Estimated by a model fitted to DFT

Task: estimate the ML-r²SCAN+rVV10 result for a film of HfB₂ (101̄1) on BaI₂ (101) (remark: this method failed a lab check: work of separation).
Answer: interfacial work of separation 0.65 J/m2